Note: every value here is a machine-learned estimate of the named method's result; none was calculated or measured. Some random noise has been added.

According to surrogate hybrid DFT (HSE06), the binding energy E_b (isolated defects minus complex) for neutral defects for As substituting for O neighboring the Zn interstitial in quartz (silicon dioxide) (P3_221) equals 4.5 eV.
Within the surrogate hybrid DFT (HSE06) approximation, the pairing energy for neutral pair from neutral constituents (energy cost of separating the pair) for the Hf–La complex (Hf(Sn)–La(Sn)) in tetragonal SnO takes the value about 0.0 eV.
With exchange and correlation described by surrogate hybrid DFT (HSE06), the binding energy Eb for neutral defects (positive if bound) for a defect pair of a substitutional Cu impurity at the Ge site and a substitutional Bi impurity at the O site (CuGe–BiO) in α-quartz germania is 4.19 eV.
Within the surrogate hybrid DFT (HSE06) approximation, the association energy (positive = bound) for neutral defects for the carbon–cobalt complex (C$_{O}$–Co$_{i}$) in ceria (cerium(IV) oxide) takes the value 3.11 eV.
Based on surrogate hybrid DFT (HSE06), the binding energy of the complex (neutral pair from neutral constituents, positive means attraction) for Mg(Ga)–Auᵢ in gallium(III) nitride is estimated at 2.4 eV.
We consider Ru incorporated on the Sn sublattice adjacent to a Fe interstitial defect (Ru_Sn–Fe_i) in rutile tin dioxide, for which the surrogate hybrid DFT (HSE06) pairing energy (neutral defects, energy released on pairing) is about 2.63 eV.
In the surrogate hybrid DFT (HSE06) description of the (Ru_{Al} + Zn_{La}) complex in rhombohedral lanthanum aluminate (R-3c, rhombohedral), the Eb (energy released on pairing) for neutral pair from neutral constituents is 0.64 eV.
Question: For the S-vacancy pair (S_O–V_O) in monoclinic zirconium(IV) oxide (P21/c), what is the Eb (energy released on pairing) for neutral pair from neutral constituents in surrogate hybrid DFT (HSE06)? Answer: 0.56 eV.
Using surrogate hybrid DFT (HSE06), we find that the E$_{bind}$ (neutral pair from neutral constituents, energy released on pairing) for Sc on Si's site next to interstitial Sc in 4H-SiC (P63mc) is about 3.42 eV.
When Pt_{i}-Zr_{In} in CuAu-type GaInAs2 (ordered mixed crystal) is treated with surrogate hybrid DFT (HSE06), the E_bind (energy cost of separating the pair) for neutral defects is 1.0 eV.
The surrogate hybrid DFT (HSE06) functional places the pairing energy (neutral defects, isolated defects minus complex) for Zn on Mg's site next to interstitial Ag in MgO (Fm-3m) at 1.8 eV.
The surrogate hybrid DFT (HSE06) value of the binding energy (positive if they attract) (between neutral defects) for a tungsten atom occupying a scandium lattice site complexed with a hafnium atom occupying a scandium lattice site in cubic Sc2O3 (Ia-3, No. 206) is -0.72 eV.
